# Learned estimates of DFT results for materials that may not exist (not simulated directly)

ML-r2SCAN+rVV10 predicts that Cs₂BeIn₂Br₅Cl₃ (No. 7) has a hole mass of 2.92 mₑ. ML-r2SCAN predicts that CaSi(AsO4)2 (P-3) has a hole mass of 2.52 mₑ. ML-HSE06 with spin-orbit coupling where it matters, averaged at 300 K, over all directions predicts that Cs2HgSiTe4 (Fddd) has a ⟨m_h*⟩ (HSE06) of 0.94 mₑ. ML-r2SCAN gives Sr2Cu4NiF14 (I422) a hole mass of 33 mₑ. ML-r2SCAN gives ordered Cs₀.₇₅K₀.₂₅F (No. 65) a hole mass of 2.34 mₑ. ML-r2SCAN+rVV10 gives NaHgBr₃ (No. 62) a hole mass of 2.35 mₑ. ML-r2SCAN+U predicts that CaFe₅O₉ (No. 14) has a hole mass of 4.2 mₑ. ML-r2SCAN gives CdZn4O5 (P3m1) a hole mass of 2.31 mₑ. ML-r2SCAN predicts that LiHfCoSn (P1) has a hole mass of 1.51 mₑ. ML-r2SCAN+rVV10 gives C₁₁H₁₆N₄O₅ (No. 4) a hole mass of 10.9 mₑ. ML-r2SCAN+rVV10 gives AsSbF₁₀ (No. 2) a hole mass of 28.3 mₑ. ML-r2SCAN+rVV10 gives K₂Rb₈NaTaBi₄ (No. 12) a hole mass of 4.8 mₑ. ML-r2SCAN+rVV10 predicts that MnTePdBr₃Cl₆ (No. 2) has a hole mass of 3.6 mₑ. ML-r2SCAN gives Cd2MnSiSe4 (Pmn21) a hole mass of 1.17 mₑ. ML-r2SCAN gives LuSeBr (Pmmn) a hole mass of 0.62 mₑ. ML-r2SCAN+rVV10 gives TaH₁₆C₂₈N₇O₈ (No. 147) a hole mass of 5.9 mₑ. ML-r2SCAN predicts that K₂OsF₆ (No. 164) has a hole mass of 19.8 mₑ. ML-r2SCAN+rVV10 gives TeI3 (C2/m) a hole mass of 1.10 mₑ. ML-r2SCAN+U gives Rb₂MnTeO₆ (No. 164) a hole mass of 7.2 mₑ. ML-r2SCAN gives Ba₂CdTe₃ (No. 62) a hole mass of 0.83 mₑ. ML-r2SCAN gives Ca2SnO2S2 (C2/m) a hole mass of 1.11 mₑ. ML-r2SCAN+rVV10 predicts that RbCs₂Na₃Br₆ (No. 12) has a hole mass of 3.3 mₑ. ML-r2SCAN+rVV10 predicts that CuAl2Cl8 (P21/c) has a hole mass of 13.1 mₑ. ML-r2SCAN+rVV10 predicts that Rb₅AuP₂ (No. 194) has a hole mass of 2.28 mₑ.